These calculated values have been blurred a little, so none is exact

1. tetragonal HfSiO4 (I41/amd), (Ti_{Hf}–v_{O}) defect complex: approximate DFT-HSE06 (remark: some electrons of Ti_Hf–v_O(-3) may be the host's own) (-3/-2) triple acceptor level above the valence band 6.99 eV
2. monoclinic HfO2 (P21/c), (Lu_{Hf}–Ti_{Hf}) defect complex: approximate DFT-HSE06 (-2/-1) double acceptor level above the valence band 4.36 eV
3. m-ZrO2, (Hf_{Zr}–H_{i}) defect complex: approximate DFT-HSE06 (-1/+1) transition level above the valence band 3.57 eV
4. monoclinic HfZrO4 (Pc), Mg_{Hf} center, ordered alloy structure: approximate DFT-HSE06 (-2/-1) double acceptor level above the valence band 0.44 eV
5. wurtzite AlN, (Be_{Al}–Hf_{Al}) defect complex: approximate DFT-HSE06 (0/+1) donor level above the valence band 0.68 eV
6. 4H-SiC (P63mc), Cl on C's site next to interstitial H: approximate DFT-HSE06 (remark: Cl_C–H_i(+4) may not be converged) (+2/+4) transition level above the valence band 0.1 eV
7. diamond cubic Si, (S_{Si}–Se_{Si}) defect complex: approximate DFT-HSE06 (0/+1) donor level above the valence band 0.83 eV
8. α-Al2O3 (R-3c), Ti on Al's site next to Zn on Al's site: approximate DFT-HSE06 (+1/+2) double donor level above the valence band 0.25 eV
9. wurtzite BeO (P63mc), B on Be's site next to Li on Be's site: approximate DFT-HSE06 (0/+1) donor level above the valence band 0.3 eV
10. rutile GeO2 (P42/mnm), As_{Ge} center: approximate DFT-HSE06 (-1/+1) transition level above the valence band 3.5 eV
11. zincblende SiGe, (B_{Ge}–H_{i}) defect complex, ordered alloy structure: approximate DFT-HSE06 (-2/0) transition level above the valence band 0.9 eV
12. alpha-quartz SiO2 (P3221), Hf on Si's site next to S on O's site: approximate DFT-HSE06 (remark: the host may rearrange around Hf_Si–S_O(+2)) (+1/+2) double donor level above the valence band 1.15 eV